Estimates for ideal, clean interfaces

Formula & Theory & Remark & Work of separation [J/m²] \\
\hline
Cu(100) on a TaON(100) substrate & ML-predicted r²SCAN+rVV10 & this method failed a lab check: work of separation & 1.53 \\
CoGa3(001) on a Ca(100) substrate & ML-predicted r²SCAN+rVV10 & - & 2.11 \\
NdPdBi(110) on an AlAs(110) substrate & ML-predicted r²SCAN+rVV10 & - & 1.14 \\
cubic C(110) on a K2PtS2(001) substrate & ML-predicted r²SCAN+rVV10 & - & 0.62 \\
YZn(111) on a NbSi2(0001) substrate & ML-predicted r²SCAN+rVV10 & - & 3.17 \\
BaTe(100) on a GaP(110) substrate & ML-predicted r²SCAN+rVV10 & - & 0.38 \\
NbP(103) on an Ir3Si4(100) substrate & ML-predicted r²SCAN+rVV10 & - & 2.5 \\
TiSi2(111) [Fddd] on a BaO(100) substrate & ML-predicted r²SCAN+rVV10 & this method failed a lab check: work of separation & 1.1 \\